Calculated results with some random noise added

Compound, Symmetry, System, Theory, Remark, Result
rhombohedral LaAlO3, R-3c, Ca(La)–Ca(La), approximate DFT-HSE06, -, transition level above valence band (-1/-2) 0.65 eV
alpha-Al2O3, R-3c, Cl on O's site next to Y on Al's site, approximate DFT-HSE06, the host may rearrange around Cl_O–Y_Al(-1), transition level above valence band (+1/-1) 7.94 eV
monoclinic ZrO2, -, Ca(Zr)–Al(Zr), approximate DFT-HSE06, the host may rearrange around Al_Zr–Ca_Zr(+1); a lower state of Al_Zr–Ca_Zr(+1) may be missing; the host may rearrange around Al_Zr–Ca_Zr(0), transition level above valence band (+1/0) 0.42 eV
monoclinic HfO2, P2_1/c, W(Hf)–C(O), approximate DFT-HSE06, the host may rearrange around C_O–W_Hf(+4); C_O–W_Hf can rearrange into a lower defect, transition level above valence band (+4/+2) 2.26 eV
Hf1 O4 Zr1, Pc, "Ti(Hf)–Mg(Hf), an ordered alloy", approximate DFT-HSE06, the host may rearrange around Mg_Hf–Ti_Hf(+1), transition level above valence band (+1/0) 0.48 eV
Al1 N1, -, V(N)–Ga(Al), approximate DFT-HSE06, at or just beyond a band edge in HSE06, transition level above valence band (-2/-3) 6 eV
Ga1 N1, -, V(Ga)–C(N), approximate DFT-HSE06, C_N–v_Ga(+4) can rearrange into a lower defect; C_N–v_Ga(+2) can rearrange into a lower defect; C_N–v_Ga can rearrange into a lower defect, transition level above valence band (+4/+2) 0.26 eV
zinc-blende SiGe, F-43m, "Ga on Si's site next to interstitial H, an ordered alloy", approximate DFT-HSE06, -, transition level above valence band (0/-2) 0.43 eV
4H-SiC, -, F(i)–B(C), approximate DFT-HSE06, -, transition level above valence band (+1/0) 0.46 eV
β-Ga2O3, C2/m, Zn(Ga)–Ti(Ga), approximate DFT-HSE06, -, transition level above valence band (0/-1) 4.1 eV
Ga1 P1, -, Te(P)–S(P), approximate DFT-HSE06, the host may rearrange around S_P–Te_P(0), transition level above valence band (+2/0) 1.55 eV
2H-MoS2, P63/mmc, Cl on S's site next to a vacancy of S, approximate DFT-HSE06, Cl_S–v_S(+1) has its parts in two layers, transition level above valence band (+1/0) 0.01 eV
h-BN, P63/mmc, B on N's site next to C on N's site, approximate DFT-HSE06, -, transition level above valence band (+1/0) 2.74 eV
Hf1 O4 Si1, I4_1/amd, V(O)–F(O), approximate DFT-HSE06, -, transition level above valence band (+1/-1) 5.34 eV
Si, -, Pd(Si), approximate DFT-HSE06, -, transition level above valence band (+2/+1) 0.36 eV
beta-Si3N4, -, O(N)–C(Si), approximate DFT-HSE06, -, transition level above valence band (+1/0) 2.98 eV
MgO, Fm-3m, Li on Mg's site, approximate DFT-HSE06, -, transition level above valence band (+1/0) 0.25 eV
diamond (C), -, Si(C)–Al(C), approximate DFT-HSE06, -, transition level above valence band (-1/-3) 5.21 eV
low quartz (SiO2), -, Cu(i)–C(O), approximate DFT-HSE06, -, transition level above valence band (+1/0) 2.77 eV
hexagonal La2O3, P-3m1, Si on La's site next to a vacancy of O, approximate DFT-HSE06, -, transition level above valence band (+2/+1) 3.75 eV
cubic Sc2O3, Ia-3, H(i)–V(O), approximate DFT-HSE06, the atom fills the vacancy, transition level above valence band (+1/0) 5.18 eV
zinc-blende InP, F-43m, N on P's site next to P on In's site, approximate DFT-HSE06, -, transition level above valence band (+2/0) 1.02 eV
Al1 As1, -, V(As)–Si(Al), approximate DFT-HSE06, Si_Al–v_As(-2) can rearrange into a lower defect; Si_Al–v_As can rearrange into a lower defect; at or just beyond a band edge in HSE06, transition level above valence band (-1/-2) 1.75 eV
rutile GeO2, -, N(O)–As(Ge), approximate DFT-HSE06, As_Ge–N_O(+4) has rearranged away from the named sites; As_Ge–N_O(+4) may not be converged, transition level above valence band (+4/+1) -0.07 eV